Pd9SbSc2 [P4/mmm, No. 123] was studied in ML-r2SCAN meta-GGA, where its plasma frequency equals 3.03 eV.

Ag2Ba21Ir2Nb6Pd3 [P4mm, No. 99] was studied in ML-r2SCAN meta-GGA, where its plasma frequency equals 1.51 eV.